These calculated values have been blurred a little, so none is exact.

Density functional theory with approximate HSE puts the binding energy (positive if they attract) (between neutral defects) for a Sr_La-Sr_La pair in rhombohedral LaAlO3 (R-3c, No. 167) at 0.54 eV.
This section concerns arsenene on SnSe (remark: this method failed a lab check: barrier for holes), whose hole barrier from the lower sheet into the upper in approximate r2SCAN+rVV10 with HSE06 band edges is 0.8 eV.
The predicted segregation energy (from the interior of GaAs) for substitutional Be on the Al or Ga site at the Al0.25Ga0.75As/GaAs(001) heterointerface (0.78×10¹⁴ cm⁻²), using approximate r²SCAN, is about 0.04 eV.
For a Zn2PN3(100) (Cmc21)/MgI2(0001) (P-3m1) heterostructure, approximate r2SCAN+rVV10 with HSE06 band edges gives the conduction offset (film less substrate) as 1.80 eV.
Approximate r²SCAN upper bound on the migration barrier (in all three dimensions) for vacancy-assisted diffusion of substitutional germanium on lanthanum sites in hexagonal La2O3 (P-3m1, No. 164, charge state -2) (remark: The lowest form's or the saddle's largest moves, in the smaller cell and then in HSE06, add up to over 0.8 Å, so HSE06's value is less sure): 3.1 eV.
The approximate r2SCAN+rVV10 number for the work of separation of Sb(0001) on top of Mo2N(001) (anti-anatase type) is 0.96 J/m².
